Predictions of a model fitted to DFT for known or invented materials

With ML-DFT (r2SCAN), we obtain for the (001) face of strontium palladium selenide SrPd2Se4 (P2_1/m, monoclinic) a γ_surf of 0.48 J m-2.